Surrogate-model predictions

MoO2(100) (P42/mnm) grown on Sr2Ge(100) (Pnma)
functional: surrogate r²SCAN+rVV10
remark: this method failed a lab check: work of separation
work of separation: 1.5 J/m²

Na(110) (Im-3m) grown on MoP(10-10) (P-6m2)
functional: surrogate r²SCAN+rVV10
work of separation: 1.7 J/m²

C(0001) (P63/mmc) grown on La(0001) (P63/mmc)
functional: surrogate r²SCAN+rVV10
work of separation: 0.9 J/m²

Au(100) (Fm-3m) grown on Bi2Te2Se(0001) (R-3m)
functional: surrogate r²SCAN+rVV10
remark: this method failed a lab check: work of separation
work of separation: 0.9 J/m²

LiZn(111) (Fd-3m) grown on VIr3(110) (Pm-3m)
functional: surrogate r²SCAN+rVV10
work of separation: 3.8 J/m²

Pt2B(0001) (P63/mmc) grown on CdSe(0001)B (P63mc)
functional: surrogate r²SCAN+rVV10
remark: this method failed a lab check: work of separation
work of separation: 1.4 J/m²

Cu2ZnSnS4(001) (I-4) grown on Y3TaO7(010) (C2221)
functional: surrogate r²SCAN+rVV10
work of separation: 1.3 J/m²

Co(10-10) (P63/mmc) grown on PdCu3(110) (Pm-3m)
functional: surrogate r²SCAN+rVV10
work of separation: 3.1 J/m²

As(0001) (R-3m) grown on Ga(111) (Cmce)
functional: surrogate r²SCAN+rVV10
work of separation: 0.8 J/m²

Ir(100) (Fm-3m) grown on ZrTe(11-20) (P-6m2)
functional: surrogate r²SCAN+rVV10
work of separation: 3.7 J/m²

HoS(100) (Fm-3m) grown on ZnS(100) (F-43m)
functional: surrogate r²SCAN+rVV10
remark: this method failed a lab check: work of separation
work of separation: 1.3 J/m²

CuTe(001) (Pmmn) grown on Cu2CdSnS4(001) (I-42m)
functional: surrogate r²SCAN+rVV10
remark: this method failed a lab check: work of separation
work of separation: 0.3 J/m²

Si-terminated Ti3SiC2(0001) (312 MAX type) covered by Cd(0001)
functional: surrogate r²SCAN+rVV10
remark: this method has passed no lab check, and failed one on pairs that react
work of separation: 1.5 J/m²

Ti2InN(0001) (P63/mmc) grown on Ta2Si(101) (I4/mcm)
functional: surrogate r²SCAN+rVV10
work of separation: 4.3 J/m²

Cu2SnTe3(010) (Imm2) grown on W(100) (Pm-3n)
functional: surrogate r²SCAN+rVV10
work of separation: 2.5 J/m²

PtAl(100) (P213) grown on NiB(111) (Cmcm)
functional: surrogate r²SCAN+rVV10
work of separation: 2.6 J/m²

SrMoO4(112) (scheelite type) covered by Os(0001)
functional: surrogate r²SCAN+rVV10
remark: this method failed a lab check: a work of adhesion's change between two substrates
work of separation: 0.9 J/m²

Mg(0001) (P63/mmc) grown on CaSnO3(100) (Pnma)
functional: surrogate r²SCAN+rVV10
remark: this method failed a lab check: work of separation
work of separation: 2.4 J/m²

Pm-3m RbGeI3(110) on P-4m2 AlInAs2(100) [zincblende (110)]
functional: surrogate r²SCAN+rVV10
work of separation: 0.3 J/m²

RuSi(110) (caesium chloride type) covered by Ir(001)
functional: surrogate r²SCAN+rVV10
remark: this method has passed no lab check, and failed one on pairs that react
work of separation: 4.7 J/m²

CuS2(100) (Pa-3) grown on Ni3Sn4(100) (C2/m)
functional: surrogate r²SCAN+rVV10
work of separation: 1.8 J/m²

LaGaO3(010) (orthorhombic perovskite type) covered by Cu(111)
functional: surrogate r²SCAN+rVV10
remark: this method failed a lab check: a work of adhesion's change between two substrates
work of separation: 2 J/m²

TiSi2(021) (Cmcm) grown on NbIr3(110) (Pm-3m)
functional: surrogate r²SCAN+rVV10
work of separation: 5.4 J/m²

CuBSe2(110) (I-42d) grown on TeO2(100) (P41212)
functional: surrogate r²SCAN+rVV10
work of separation: 0.3 J/m²

MnAl(001) (P4/mmm) grown on ZrN(100) (Fm-3m)
functional: surrogate r²SCAN+rVV10
work of separation: 2.5 J/m²

Na2S(110) (Fm-3m) grown on Ag2O(110) (Pn-3m)
functional: surrogate r²SCAN+rVV10
work of separation: 1.1 J/m²

Fm-3m HfB12(100) on Pm-3m HoMg(100)
functional: surrogate r²SCAN+rVV10
work of separation: 4.3 J/m²

RbHoSe2(10-14) (R-3m) grown on ZnTe(110) (F-43m)
functional: surrogate r²SCAN+rVV10
work of separation: 0.4 J/m²

P6/mmm LaGa2(10-11) on Fm-3m TaN(100)
functional: surrogate r²SCAN+rVV10
work of separation: 1.6 J/m²

HfSi2(010) (Cmcm) grown on TiH2(101) (I4/mmm)
functional: surrogate r²SCAN+rVV10
work of separation: 2.7 J/m²

Fd-3m TiW(110) [bcc (110)] on P63/mmc BN(0001)
functional: surrogate r²SCAN+rVV10
remark: this method failed a lab check: work of separation
work of separation: 1.2 J/m²

Hf3AlN(001) (Cmcm) grown on Bi2Te2Se(0001) (R-3m)
functional: surrogate r²SCAN+rVV10
remark: this method failed a lab check: work of separation
work of separation: 1.7 J/m²